| Formula | Functional | Remark | Schottky barrier Φ_n [eV] |
|---|---|---|---|
| sodium fluoride (100) contacted by Cu3Sn(100) | ML-r2SCAN+rVV10 with HSE06 band edges | this method failed a lab check | 4.01 |
| lithium niobate (11-20) contacted by vanadium dihydride (110) | ML-r2SCAN+rVV10 with HSE06 band edges | this method failed a lab check | 0.80 |
| I4/mmm WSi2(101) on P63/mmc MoSe2(0001) | ML-r2SCAN+rVV10 with HSE06 band edges | this method failed a lab check | 0.74 |
| yttrium orthoferrite (001) contacted by dihafnium silicide (211) | ML-r2SCAN+rVV10 with HSE06 band edges | this method failed a lab check | 0.91 |
| dysprosium oxide (110) contacted by YRh2(100) | ML-r2SCAN+rVV10 with HSE06 band edges | this method failed a lab check; 4f levels left out | 1.51 |
| zinc selenide (110) contacted by Ti5Te4(100) | ML-r2SCAN+rVV10 with HSE06 band edges | this method failed a lab check | 0.37 |
| cubic germanium telluride (100) contacted by yttrium tetraboride (001) | ML-r2SCAN+rVV10 with HSE06 band edges | this method failed a lab check | 0.40 |
| P4/mmm TiAlN2(001) [rock salt (100)] on Pnma CaSc2O4(100) | ML-r2SCAN+rVV10 with HSE06 band edges | this method failed a lab check | 0.76 |
| beryllium aluminate (010) contacted by trimolybdenum silicide (111) | ML-r2SCAN+rVV10 with HSE06 band edges | this method failed a lab check | 3.33 |
| Fm-3m Pb(100) on R3m GeTe(11-20) | ML-r2SCAN+rVV10 with HSE06 band edges | this method failed a lab check | 0.53 |
| Bi2Te2Se(0001) contacted by hafnium diboride (10-11) | ML-r2SCAN+rVV10 with HSE06 band edges | this method failed a lab check | -0.80 |
| SrNiF6(11-20) contacted by scandium dodecaboride (110) | ML-r2SCAN+rVV10 with HSE06 band edges | this method failed a lab check | 0.52 |
| boron subphosphide (10-11) contacted by niobium diselenide (0001) | ML-r2SCAN+rVV10 with HSE06 band edges | this method failed a lab check | 1.10 |
| P6/mmm BaAg5(0001) on P42/mnm ZnF2(101), fit 4 | ML-r2SCAN+rVV10 with HSE06 band edges | this method failed a lab check | 0.94 |
| selenium dioxide (100) contacted by cobalt distannide (110) | ML-r2SCAN+rVV10 with HSE06 band edges | this method failed a lab check | 1.71 |
| magnesium indium sulfide (100) contacted by palladium(110) | ML-r2SCAN+rVV10 with HSE06 band edges | this method failed a lab check | 0.59 |
| Ca3BiN(110) contacted by titanium ditelluride (0001) | ML-r2SCAN+rVV10 with HSE06 band edges | this method failed a lab check | 1.05 |
| magnesium phosphide (110) contacted by CaAg(010) | ML-r2SCAN+rVV10 with HSE06 band edges | this method failed a lab check | 0.28 |
| potassium zinc fluoride (100) contacted by palladium ditelluride (0001) | ML-r2SCAN+rVV10 with HSE06 band edges | this method failed a lab check | 3.55 |
| boron arsenate (100) contacted by Nb2AlC(0001), fit 2 | ML-r2SCAN+rVV10 with HSE06 band edges | this method failed a lab check | 1.95 |
| Bi2In4S9(100) contacted by La2BiO2(101) | ML-r2SCAN+rVV10 with HSE06 band edges | this method failed a lab check | 0.05 |
| Ba2ZrS4(101) contacted by nickel ditelluride (0001) | ML-r2SCAN+rVV10 with HSE06 band edges | this method failed a lab check | 0.17 |
| P63/mmc Zr2InN(0001) on F-43m InSb(110) | ML-r2SCAN+rVV10 with HSE06 band edges | this method failed a lab check | -0.30 |
| P63/mmc Zr(10-10) on Ia-3 La2O3(110) | ML-r2SCAN+rVV10 with HSE06 band edges | this method failed a lab check | 0.78 |